crystal	functional	remark	result
Si<sub>1−x</sub>Ge<sub>x</sub> (x = 0.21875)/Si<sub>1−x</sub>Ge<sub>x</sub> (x = 0.46875) interface, (001) orientation, at the in-plane lattice constant of Si	ML-HSE06 + SOC	this method failed a lab check	valence band offset of Si<sub>0.78125</sub>Ge<sub>0.21875</sub> with respect to Si<sub>0.53125</sub>Ge<sub>0.46875</sub> -0.26 eV
Hg<sub>0.375</sub>Mg<sub>0.625</sub>S<sub>0.8125</sub>Se<sub>0.1875</sub>/CdS interface, (001) orientation, at the in-plane lattice constant of Zn<sub>0.25</sub>Cd<sub>0.75</sub>Se	ML-HSE06 + SOC	this method failed a lab check	valence band offset of Hg<sub>0.375</sub>Mg<sub>0.625</sub>S<sub>0.8125</sub>Se<sub>0.1875</sub> with respect to CdS 0.04 eV
Si<sub>1−x</sub>Ge<sub>x</sub> (x = 0.5)/Cd<sub>0.1875</sub>Mg<sub>0.8125</sub>S<sub>0.9375</sub>Te<sub>0.0625</sub> interface, (001) orientation, at the in-plane lattice constant of Si	ML-HSE06 + SOC	this method failed a lab check	valence band offset of Si<sub>0.5</sub>Ge<sub>0.5</sub> with respect to Cd<sub>0.1875</sub>Mg<sub>0.8125</sub>S<sub>0.9375</sub>Te<sub>0.0625</sub> 1.79 eV
AlAs<sub>1−x</sub>Sb<sub>x</sub> (x = 0.875)/In<sub>x</sub>Ga<sub>1−x</sub>Sb (x = 0.125) interface, (110) orientation, at the in-plane lattice constant of GaSb	ML-HSE06 + SOC	this method failed a lab check	valence band offset of AlAs<sub>0.125</sub>Sb<sub>0.875</sub> with respect to In<sub>0.125</sub>Ga<sub>0.875</sub>Sb -0.57 eV
Zn<sub>x</sub>Mg<sub>1−x</sub>Se (x = 0.9375)/Al<sub>0.8125</sub>Ga<sub>0.1875</sub>As<sub>0.625</sub>Sb<sub>0.375</sub> interface, (001) orientation, at the in-plane lattice constant of GaAs	ML-HSE06 + SOC	this method failed a lab check	valence band offset of Zn<sub>0.9375</sub>Mg<sub>0.0625</sub>Se with respect to Al<sub>0.8125</sub>Ga<sub>0.1875</sub>As<sub>0.625</sub>Sb<sub>0.375</sub> -1.29 eV
Zn<sub>x</sub>Cd<sub>1−x</sub>Te (x = 0.875)/MgS<sub>1−x</sub>Te<sub>x</sub> (x = 0.6875) interface, (110) orientation, at the in-plane lattice constant of CdSe	ML-HSE06 + SOC	this method failed a lab check	valence band offset of Zn<sub>0.875</sub>Cd<sub>0.125</sub>Te with respect to MgS<sub>0.3125</sub>Te<sub>0.6875</sub> 0.85 eV
InAs<sub>1−x</sub>P<sub>x</sub> (x = 0.375)/MgSe interface, (001) orientation, at the in-plane lattice constant of GaAs	ML-HSE06 + SOC	this method failed a lab check	valence band offset of InAs<sub>0.625</sub>P<sub>0.375</sub> with respect to MgSe 1.83 eV
Si<sub>1−x</sub>Ge<sub>x</sub> (x = 0.375)/In<sub>0.3125</sub>Al<sub>0.25</sub>Ga<sub>0.4375</sub>As interface, (001) orientation, at the in-plane lattice constant of Si<sub>0.75</sub>Ge<sub>0.25</sub>	ML-HSE06 + SOC	this method failed a lab check	valence band offset of Si<sub>0.625</sub>Ge<sub>0.375</sub> with respect to In<sub>0.3125</sub>Al<sub>0.25</sub>Ga<sub>0.4375</sub>As -0.10 eV
ZnTe/Hg<sub>0.5625</sub>Zn<sub>0.4375</sub>S<sub>0.8125</sub>Te<sub>0.1875</sub> interface, (110) orientation, at the in-plane lattice constant of Zn<sub>0.125</sub>Mg<sub>0.875</sub>Se	ML-HSE06 + SOC	this method failed a lab check	valence band offset of ZnTe with respect to Hg<sub>0.5625</sub>Zn<sub>0.4375</sub>S<sub>0.8125</sub>Te<sub>0.1875</sub> 0.64 eV
Hg<sub>0.5625</sub>Zn<sub>0.3125</sub>Mg<sub>0.125</sub>Se/InP interface, (110) orientation, at the in-plane lattice constant of GaAs	ML-HSE06 + SOC	this method failed a lab check	valence band offset of Hg<sub>0.5625</sub>Zn<sub>0.3125</sub>Mg<sub>0.125</sub>Se with respect to InP -0.04 eV
In<sub>0.25</sub>Ga<sub>0.75</sub>As<sub>0.6875</sub>Sb<sub>0.3125</sub>/In<sub>x</sub>Ga<sub>1−x</sub>As (x = 0.875) interface, (001) orientation, at the in-plane lattice constant of InSb	ML-HSE06 + SOC	this method failed a lab check	valence band offset of In<sub>0.25</sub>Ga<sub>0.75</sub>As<sub>0.6875</sub>Sb<sub>0.3125</sub> with respect to In<sub>0.875</sub>Ga<sub>0.125</sub>As 0.29 eV
CdS0.75Te0.25/In0.1875Al0.8125As0.125Sb0.875 on InP(001)	ML-HSE06 + SOC	this method failed a lab check	valence band offset of CdS<sub>0.75</sub>Te<sub>0.25</sub> with respect to In<sub>0.1875</sub>Al<sub>0.8125</sub>As<sub>0.125</sub>Sb<sub>0.875</sub> -1.22 eV